Output of a DFT surrogate.

[ML-r²SCAN] Nb2CoSi2 [Immm], (001) surface: WF = 3.61 eV
[ML-GGA-PBEsol] ordered CrGe0.5Sn0.5 (0001) surface [P6_3/mmc]: WF = 4.76 eV
[ML-r²SCAN] La-Au-In compound La6AuIn2 [P-62m], (11-21) face: WF = 3.06 eV
[ML-r²SCAN] La-Y-Sc compound LaY14Sc [P4/mmm], (100) face: WF = 2.99 eV
[ML-r²SCAN] Mg-Ag-Ga compound Mg5AgGa2 [Pbam], (101) face: WF = 3.79 eV
[ML-r²SCAN] Y-Hf-Al-Rh compound Y3Hf2Al10Rh5 [R3m], (11-26) face: WF = 3.89 eV
[ML-r²SCAN] Sc6RhCu2 [Immm], (001) surface: WF = 3.10 eV
[ML-r²SCAN] Hf-Pb compound Hf2Pb [P6_3/mmc], (10-11) face: WF = 3.94 eV